Estimates, from a fitted model

# ML-estimated refractive index; ML-estimated θ_D [K]; ML-estimated energy gap [eV]; ML-estimated formation enthalpy [eV/atom]; ML-estimated fusion temperature [K]
LiNO2 is 1.53 359 3.13 -1.0 524
MgP is 2.99 462 1.41 -0.68 1467
FeCr2Si2Te4Se4 is 3.60 213 0.63 -0.42 1039
Al2GeO5 is 1.71 723 7.10 -2.9 1983
Sc2Gd3CsS8 is 2.51 268 2.04 -2.2 1843
CaCsCeTeO5 is 1.86 278 2.91 -2.6 1517
VZn2HO5 is 1.95 391 3.09 -1.9 1119
Ag4Ga3ErTe8 is 3.25 173 1.04 -0.47 1051
Li2Mn2S3O12 is 1.58 443 6.07 -2.0 1031
CrRb3C6N6 is 1.57 205 3.75 -0.22 699
V0.8Sb1.2O5 is 2.04 410 2.73 -1.8 1238
P0.5Ta0.5BO4 is 1.76 536 5.17 -2.8 1465
ZnKCl3 is 1.62 200 6.01 -1.8 582
Ca0.38Sr0.31Ba0.248Tl0.062Br2 is 1.79 163 5.32 -2.4 957
K0.73Bi1.27O3 is 2.18 265 1.39 -1.3 1184
rhombohedral Tl3AsO3 (space group R3m) is 2.50 139 2.29 -1.0 681
F6H8N2Sn is 1.44 330 6.89 -1.4 504
GaH3O3 is 1.65 524 5.75 -1.5 780
Li2ZnF4 (space group I4/mmm) is 1.41 451 8.35 -3.0 956
CuCl0.85Br0.15 is 2.05 180 3.13 -0.67 726
rhombohedral Ti6Ni6F24H12 (space group R-3) is 1.68 392 1.84 -2.2 758
Zn2Ag2S3O12 is 1.69 337 4.84 -1.5 917
AgClIn2O3 is 2.05 252 2.57 -1.5 1393
Ga2S is 3.25 303 1.44 -0.50 841
RbBPt2O6 is 2.26 303 2.02 -1.4 1336
Pb0.621Cd0.3Sr0.0672Fe0.0118F2 is 1.72 241 4.87 -2.5 1005
K2CuCl4(Li2O)2 is 1.64 306 2.82 -2.0 828
Cs2Sr2Se3O12 is 1.60 239 4.80 -1.8 1068
LaTa3AsRhO13 is 2.14 374 2.67 -2.6 1670
rubidium dibromoiodide (RbIBr2) is 1.82 108 2.31 -1.1 522
WGaLaO6 is 2.10 384 3.82 -2.7 1764
Ti3Fe2Ca3O12 is 2.26 629 2.10 -3.0 1891